The numbers that follow are not calculations or measurements: all are machine-learned estimates of what the specified method would give. Some random noise has been added.

The ML-predicted HSE06 result for the pair binding energy (energy of the isolated neutral defects minus that of the neutral pair) of Y substituting for Ge paired with a vacant Ge site at nearest-neighbour distance in SiGe, ordered as zinc blende (the real alloy is random) is about 3.2 eV.
For Pt(111) bonded to ZrO2(210) (polar orthorhombic hafnia structure) with B at a coverage of 1 ML in between (remark: this method failed a lab check: a work of adhesion's change between two substrates), the ML-predicted r2SCAN+rVV10 relaxed work of separation (cost per unit area of detaching the film, with the impurity on the more favourable face) is 2.3 J/m2.
Based on ML-predicted r2SCAN, the work of separation (relaxed, with the impurity staying on whichever surface gives the lower energy) for Y(0001) bonded to Ta-ended Ta2B(001) (CuAl2 structure) with C at a dose of 1.3e15 cm^-2 in between (remark: not checked against measurements) is estimated at about 3.8 J/m2.
Method: ML-predicted r2SCAN; property: relaxed work of separation (impurity left on the energetically preferred surface); structure: Al3Sc(111) on TaN(001) (rock salt structure) with Mg at 0.20 monolayer coverage where the two meet (remark: not checked against measurements); value: 0.8 J/m².
Question: For the centre in monoclinic ZrO2 resulting from the capture of a single Ni interstitial by a vacant O site, what is the binding energy (energy released when two neutral defects form a neutral pair) in ML-predicted HSE06? Answer: 1.5 eV.
Within ML-predicted r2SCAN, the segregation energy for an extra Nb atom between lattice sites at the junction of amorphous Ti0.8B0.2O1.63N0.18 and SiGe(001) (remark: an idealized interface; a learned potential made the glass) comes to -1.37 eV.
ML-predicted HSE06 puts the stepwise interstitial binding energy for interstitial Pt attached to a dopant-vacancy complex of composition B4V in silicon (remark: all defects neutral) at 3.5 eV.
ML-predicted HSE06 predicts the neutral binding energy (referenced to the two isolated neutral defects, positive if pairing is favoured) for one B atom in place of a host Si atom and a single Fe atom replacing Si in adjacent positions in the ZrSiO4 (I41/amd) lattice to be about 1.2 eV.
Our ML-predicted HSE06 estimate of the pair binding energy (neutral charge states, negative if unbound) for substitutional Br in the first coordination shell of N at a site normally held by Ge in Ge (Fd-3m) is 2.10 eV.
This section concerns the C_i defect at the buried interface of Re-covered Si(111) (remark: an idealized interface), whose segregation energy (best interface site versus semiconductor bulk, negative values favour pile-up) in ML-predicted r2SCAN is -1.8 eV.
According to ML-predicted HSE06, the pairing energy (isolated neutral defects minus neutral pair, positive if bound) for the Si monovacancy in the first coordination shell of N at an interstitial site in SiGe, ordered as zinc blende (the real alloy is random) equals 1.9 eV.
